CHF2KO4S2 (No. 14)
functional: ML-hybrid DFT (HSE06)
estimated E_gap: 6.88 eV

GeRe2W (No. 6)
functional: ML-DFT (r2SCAN)
enthalpy of formation: 0.12 eV per atom